This document contains no calculations or measurements, only machine-learned estimates of what each named method would give. Some random noise has been added.

The estimated DFT-HSE06 cluster binding energy (isolated neutral vacancy and dopants minus the neutral cluster) for a vacant site bordered by one P and two Ga in substitutional positions in diamond-cubic germanium is 2.2 eV.
The table lists the estimated DFT-HSE06 binding energy for neutral pair from neutral constituents (positive if bound) for a nearest-neighbor Ni$_{Si}$–C$_{i}$ pair in silicon-I as 2.4 eV.
For the complex binding energy (neutral defects, positive if bound) for the Mg_Ge–In_Ge center in germanium, the estimated DFT-HSE06 value is 0.8 eV.
Method: estimated DFT-HSE06; property: total vacancy-dopant binding energy; structure: the dopant-decorated vacancy AlGeV in diamond cubic Si (Fd-3m) (remark: all defects neutral); value: about 2.1 eV.
With the estimated DFT-HSE06 functional, the complex binding energy (energy cost of separating the pair) for neutral pair from neutral constituents for a complex of substitutional Cl and the Cr interstitial in diamond-cubic Ge (#227) works out to about 2.14 eV.
For a system consisting of the complex formed by a substitutional strontium impurity and the zirconium interstitial (Sr_Ge–Zr_i) in Ge (germanium), the estimated DFT-HSE06 binding energy E_b (neutral defects, positive if bound) is 2.6 eV.
Note on a vacancy whose nearest neighbours include two Mg and one Si in Ge (germanium) (remark: all defects neutral): total vacancy-dopant binding energy with estimated DFT-HSE06 is about 2.9 eV.
[estimated DFT-HSE06] The sequential binding energy (energy with which the preformed neutral cluster holds one further neutral interstitial) for the dopant-decorated vacancy Te4V in Si with an interstitial Pt atom attached is 0.5 eV.
As for Si containing W at an interstitial site attached to the BeV cluster, the interstitial trapping energy (energy before capture minus energy after, neutral charge states throughout) with estimated DFT-HSE06 comes out at about 2.84 eV.
We consider Ag on Si's site next to Nb on Ge's site in zinc-blende SiGe (F-43m, an ordered alloy), for which the estimated DFT-HSE06 E_bind (energy cost of separating the pair) for neutral pair from neutral constituents is 1.58 eV.
In this work, the interstitial binding energy (relative to the existing neutral cluster and a distant neutral interstitial, positive if bound) for a single Cr interstitial added to the vacancy-dopant cluster Bi2V in diamond-cubic Ge (Fd-3m, no. 227) at the estimated DFT-HSE06 level is 1.8 eV.
